We used a machine-learned model to estimate what the named method would give for every value below; these are not calculations or measurements. Some random noise has been added.

Property: segregation energy (dopant energy at the best interface site minus that inside the semiconductor); system: a single Al atom replacing Si at the buried interface of amorphous Hf0.5Zr0.5O1.45N0.36-covered Si(001) (remark: an idealized interface; a learned potential made the glass); estimated r2SCAN value: about -0.51 eV.
Going by estimated r2SCAN, the segregation energy (energy change on moving the dopant from inside the semiconductor to its most stable interface site) for a single Fe interstitial located at the Si(111)/La boundary (remark: an idealized interface) should be -1.9 eV.
The estimated r2SCAN segregation energy (negative when the best interface site is more stable than a site inside the semiconductor) for an interface between ZrCu5 (relaxed from COD 1524372) and Si(111) containing N on the Si sublattice (remark: an idealized interface) is -2.71 eV.
The table lists the estimated r2SCAN segregation energy (energy change on moving the dopant from inside the semiconductor to its most stable interface site) for a single C atom replacing Ge located at the Ge(001)/CoSi boundary (remark: an idealized interface) as -1.2 eV.
The estimated r2SCAN minimum segregation energy (interface minus semiconductor interior, at the most favourable site) for a substitutional Ge atom at the junction of GdSi2 and Si(110) (remark: an idealized interface) is about 0.0 eV.
Here the dopant segregation energy (best interface site relative to the semiconductor interior, negative if the interface is preferred) for the S-on-Si substitution placed at the YIn3-on-Si(001) interface (remark: an idealized interface) is given by estimated r2SCAN as about -3.1 eV.
The estimated r2SCAN value of the interface segregation energy (referenced to the dopant inside the semiconductor, negative if the best interface site attracts it) for a single W interstitial at the buried interface of Pd2Si-covered SiGe(110) (remark: an idealized interface) is -2.5 eV.
Estimated r2SCAN predicts the best-site segregation energy (interface minus semiconductor interior) for the Mn interstitial at the boundary between Si(001) and a film of TiIr (remark: an idealized interface) to be about -2.7 eV.
Within the estimated r2SCAN approximation, the segregation energy per dopant atom for substitutional Al at an interface site in the PdSn3 (relaxed from COD 1536193)/Si(001) stack (remark: an idealized interface) takes the value -1.13 eV.
We report the estimated r2SCAN segregation energy (minimum dopant energy over interface sites minus its energy within the semiconductor) for the Na_i defect at the plane of contact between Au2Ga and Ge(001) (remark: an idealized interface) as about -1.97 eV.
The estimated r2SCAN solute segregation energy (energy with the dopant at its preferred interface site less that with it in the semiconductor) for the Ni3Ge (Cu3Au type)/Si(001) interface with one Mg atom in place of a host Si atom (remark: an idealized interface) is -3.3 eV.
With estimated r2SCAN, the segregation energy (dopant energy at the best interface site minus that inside the semiconductor) for the Ti interstitial at the interface between amorphous Sn0.6Zn0.4O1.6 and Si(001) (remark: an idealized interface; a learned potential made the glass) is -2.1 eV.
The segregation energy (dopant energy at the best interface site minus that inside the semiconductor) for Ga occupying one Si site at the junction of CoSi2 and Si(110) (remark: an idealized interface), according to estimated r2SCAN, is -0.7 eV.
The estimated r2SCAN data give the segregation energy (best interface site versus semiconductor bulk, negative values favour pile-up) for the Ta interstitial placed at the TaSn2-on-Si(001) interface (remark: an idealized interface) as about -2.2 eV.
The segregation energy (negative when the best interface site is more stable than a site inside the semiconductor) obtained with estimated r2SCAN for an interface between TaCr2 and Si(111) containing the Nb_i defect (remark: an idealized interface) is about -2.59 eV.
Evaluating the interfacial dopant segregation energy for VN (rock salt) on Si(111) with Zn occupying one Si site at the interface (remark: an idealized interface) with estimated r2SCAN gives -0.8 eV.
